Estimates from a network trained on simulations for real and hypothetical materials (not simulated directly):

According to ML-r2SCAN+rVV10 shifted to the HSE06 gap, orthorhombic Cl4 I2 Sb2 Ta1 [Fmmm] has an α at 589 nm (direct transitions only) of 3 per μm.